ML estimates

We ran ML-r2SCAN+rVV10 on triclinic O₆PdS₂Sr (P-1) and found that its net moment is 0.00 μB per atom.

When orthorhombic As₂Cr₄Na₈S₇ (Pnc2) is calculated with ML-r2SCAN meta-GGA, the distance to the next valence band of its spin is 0.00 eV.

We ran ML-r2SCAN+rVV10 on BaAg2F2 (I4/mmm) and found that its daylight through a 10 nm film is 68 %.

When BaHgMnTe3 (Cmcm) (at 300 K) is calculated with ML-r2SCAN+rVV10, the median lifetime (heat carriers) is 6 ps.

We ran ML-r2SCAN meta-GGA on tetragonal B₂La₃ (P4/mbm) and found that its resistivity times mean free path is 18 ×10⁻¹⁶ Ω m².

When Ni₃C(10-14) [R-3c] on top of W(100) [Im-3m] is calculated with ML-r2SCAN+rVV10, the contact potential is 0.2 eV.

When tetragonal GdNdO₈V₂ (I-4m2) is calculated with ML-r2SCAN shifted to the HSE06 gap, the efficiency of an ideal solar cell 0.5 μm thick by direct absorption is 0 %.

We ran ML-r2SCAN meta-GGA on Pt5Cu6Au (Cmmm) and found that its elastic constant (C12) is 153 GPa.